A fitted model's guesses for possibly hypothetical materials:

With ML-r2SCAN, we obtain for the (110) surface of In2Pt3B (space group P4332) an E_vac − E_F of 4.40 eV.